RhCr2Cu5 (I4/mmm)
functional: ML-r²SCAN
reflectance (λ = 633 nm): 61.2 %

In₂MgS₈Y₆Zn (P2₁/m)
functional: ML-r²SCAN
reflectance (λ = 633 nm): 36.3 %

La5Al8Cu14Ir (P4/mmm)
functional: ML-r²SCAN
reflectance (λ = 633 nm): 60.1 %

Cu₃LaRh₂RuSr₂ (P4/mmm)
functional: ML-r²SCAN
reflectance (λ = 633 nm): 54.8 %

Ag₈Ca₇Ga₉Sn₁₂ (P4̄m2)
functional: ML-r²SCAN
reflectance (λ = 633 nm): 58.4 %

MgTa3TiN5 (Cmmm)
functional: ML-r²SCAN
reflectance (λ = 633 nm): 71.7 %

Bi₂Fe₂Ni₂Y₁₁ (Fmm2)
functional: ML-r²SCAN
reflectance (λ = 633 nm): 49.2 %

Ag₄Al₃InSr₂ (P4̄m2)
functional: ML-r²SCAN
reflectance (λ = 633 nm): 73.7 %

BeCrPt₂ (Fm3̄m)
functional: ML-r²SCAN
reflectance (λ = 633 nm): 59.4 %

Rh3Cr (Pmmn)
functional: ML-r²SCAN
reflectance (λ = 633 nm): 70.9 %

GeIn₂Sc₆ (C2/m)
functional: ML-r²SCAN
reflectance (λ = 633 nm): 52.2 %

Ca₂HoLa₁₀Mg₁₉W₃ (R3̄c)
functional: ML-r²SCAN
reflectance (λ = 633 nm): 63.7 %

NiAu2Ga4 (C2/m)
functional: ML-r²SCAN
reflectance (λ = 633 nm): 64.1 %

La3RhIr2Sn3 (P-62m)
functional: ML-r²SCAN
reflectance (λ = 633 nm): 49.2 %

As₄Mn₃ (R3̄m)
functional: ML-r2SCAN+rVV10
reflectance (λ = 633 nm): 56.9 %

La₃Pd₄Si₄ (Immm)
functional: ML-r²SCAN
reflectance (λ = 633 nm): 45.6 %

AuNbNiZr (P6₃mc)
functional: ML-r²SCAN
reflectance (λ = 633 nm): 53.3 %

PrGa2Bi3 (Cmmm)
functional: ML-r2SCAN+rVV10
reflectance (λ = 633 nm): 69.3 %

AgSZn₃ (P2₁/m)
functional: ML-r²SCAN
reflectance (λ = 633 nm): 51.7 %

Ir₇Zn (Fm3̄m)
functional: ML-r²SCAN
reflectance (λ = 633 nm): 76.3 %

Ni₂SeTaTe (Pnma)
functional: ML-r2SCAN+rVV10
reflectance (λ = 633 nm): 45.8 %

B₅Ba₆Ga₂₀Ta₄Zn₁₅ (P4̄m2)
functional: ML-r²SCAN
reflectance (λ = 633 nm): 59.1 %

CrIrV₄ (Cmmm)
functional: ML-r²SCAN
reflectance (λ = 633 nm): 62.5 %

LaMg₂Si₆ (P4₂mc)
functional: ML-r²SCAN
reflectance (λ = 633 nm): 58.1 %

CuSc₂Zn (P4/mmm)
functional: ML-r²SCAN
reflectance (λ = 633 nm): 45.2 %

CNi₆Y₂ (Fm3̄m)
functional: ML-r²SCAN
reflectance (λ = 633 nm): 50.2 %

CoCuSi₂Zr (I4̄m2)
functional: ML-r²SCAN
reflectance (λ = 633 nm): 49.9 %

V4AuC2P (P-6m2)
functional: ML-r²SCAN
reflectance (λ = 633 nm): 58.3 %

Mn₁₆NbSn₁₆V₃Y₄ (P4/mmm)
functional: ML-r²SCAN
reflectance (λ = 633 nm): 52.1 %

C₂N₃Te (P6₃/mmc)
functional: ML-r²SCAN
reflectance (λ = 633 nm): 23.1 %

SrCrSn5 (P4/mmm)
functional: ML-r²SCAN
reflectance (λ = 633 nm): 68.7 %

Ga₂Mg₉Mn₆Pd₁₀Zr (Pmm2)
functional: ML-r²SCAN
reflectance (λ = 633 nm): 60.5 %